Neural-network predictions for real and hypothetical materials (not first-principles results).

Zr₂TaVGe₂ in Immm was studied in ML-DFT (r2SCAN), where its shear modulus equals 78 GPa.
Within ML-r²SCAN+rVV10, K₆Mg₁₁MnBi₃Sb₇ in P-1 is found to have a mean electron effective mass of 0.75 m_e.
The point defect Oᵢ in Ca₁₁Ga₁₄O₃₂ in C2 was studied in ML-r²SCAN with HSE06 band edges (remark: further charges may be stable), where its transition level above valence band (0/-1) equals 2.48 eV.
Within ML-r²SCAN+rVV10, a-Sn₀.₆₈W₀.₂₂In₀.₁O₂.₁₇ (remark: a learned potential made the glass) is found to have a formation energy of -1.85 eV/atom.
The point defect C_H in C₁₄H₁₁N₃O₄ in P2₁ (in the growth that favours it most) was studied in ML-r²SCAN with HSE06 band edges (remark: further charges may be stable), where its formation energy with Fermi level in mid gap equals 1.40 eV.
The (101) face of TiTa in P4/nmm was studied in ML-RPBE, where its adsorption energy of H by RPBE equals -0.87 eV.
The (100) surface of Cd2SiTe4 in I-4 was studied in ML-DFT (r2SCAN), where its ionization energy equals 5.35 eV.
a-Hf₀.₃₉Si₀.₃₅La₀.₂₆O₁.₈₇ was studied in ML-r²SCAN+rVV10 (remark: a learned potential made the glass), where its density equals 6.15 g/cm³.
Within ML-DFT (r2SCAN), an amorphous SiO₂/HfO₂ stack with an oxide layer whose cations are 75% phosphorus and 25% cerium (remark: a learned potential made the glass; this method failed a lab check; the HfO2 is largely crystalline) is found to have a threshold shift of -0.635 V.
Ag₂ZnMnO₄ in P2/c was studied in ML-hybrid DFT (HSE06), where its electronic permittivity equals 6.50.
Within ML-DFT (r2SCAN), RbCeSbTe₄Au₂ in R3 is found to have a mean electron effective mass of 14.2 m_e.
ScSe in Fm-3m was studied in ML-DFT (r2SCAN), where its bulk modulus equals 90 GPa.
Within ML-DFT (r2SCAN), Y₁₅Nb₂ZnSb₃Au₇ in I4/mcm is found to have a bulk modulus of 76 GPa.
Within ML-r²SCAN+rVV10, GdSBr in Pmmn (at 300 K) is found to have an isotopically pure lattice thermal conductivity of 2.87 W/(m K).
The (001) face of La₈Sc₃Pa₅Au₂ in P4/mmm was studied in ML-DFT (r2SCAN), where its work function equals 3.07 eV.
Within ML-r²SCAN and r²SCAN+rVV10, Nb₄Te₆Se₂I₃Cl in Pnma is found to have an electronic permittivity of 9.4.
C12H15Cl2O4P in P21 was studied in ML-r²SCAN+rVV10, where its bulk modulus equals 11.4 GPa.
A neutral O vacancy in Sr2LaRuO6 in P21/c (O-rich) was studied in ML-DFT (r2SCAN), where its formation energy equals 4.12 eV.
Within ML-DFT (r2SCAN), the (11-20) face of Ca₃Pd₈Au in R3m is found to have a work function of 3.91 eV.
The (100) surface of Ca6PN2Br3 in C2/m was studied in ML-DFT (r2SCAN), where its surface energy equals 0.45 J/m2.
Within ML-r²SCAN+rVV10 with HSE06 band edges, PbF₂(111) (fluorite type) covered by CoAl(110) is found to have an electron barrier of 2.24 eV.
Rh(111) on Ga2O3(100) (β-gallia structure) was studied in ML-r²SCAN+rVV10 (remark: this method failed a lab check), where its work of separation equals 1.04 J/m².
Ta₃GaN in Pm-3m was studied in ML-r²SCAN, from the Fermi surface, where its mean plasma frequency equals 5.15 eV.
SrZr(BO3)2 in Pmc21 was studied in ML-hybrid DFT (HSE06), where its static dielectric constant equals 10.9.
Within ML-r²SCAN with hybrid band edges, a-Ho₀.₆Zr₀.₄O₁.₂₄N₀.₃₁/1L WSe₂ (remark: a learned potential made the glass; this method failed a lab check; 4f levels left out) is found to have an electron barrier of 2.19 eV.
Within ML-r²SCAN+rVV10 with HSE06 band edges, Y₃Ge₅(011)/YTaO₄(010), coincidence cell 3 (remark: this method failed a lab check) is found to have an electron barrier of 0.80 eV.
Within ML-PBEsol+SOC, TaNi₃Al₂ in P4/mmm is found to have a phonon-limited resistivity at 300 K of 15.5 μΩ cm.
a crystalline OsZrC₂/a-HfO₂ gate stack was studied in ML-DFT (r2SCAN) (remark: a learned potential made the glass; this method failed a lab check), where its effective work function equals 4.26 eV.
Within ML-hybrid DFT (HSE06), Ca₃Sc₄N₆ in Ibam is found to have an estimated band gap of 1.92 eV.
a TaP(001)/Mo(110) junction was studied in ML-r²SCAN+rVV10 (remark: this method failed a lab check), where its work of separation equals 5.41 J/m².
crystalline MoGa on amorphous HfO2 with 7 O/nm² between them was studied in ML-DFT (r2SCAN) (remark: a learned potential made the glass), where its unrelaxed work of separation equals 2.50 J/m².
Within ML-hybrid DFT (HSE06), the point defect Ru_Si in SiC in F-43m (remark: further charges may be stable) is found to have a transition level above valence band (+1/0) of 1.06 eV.